Calculated results with some random noise added

Calculations on the F_O-N_O pair in baddeleyite-type HfO2 with approximate HSE06 yield a pair binding energy at total charge -1 of 0.12 eV.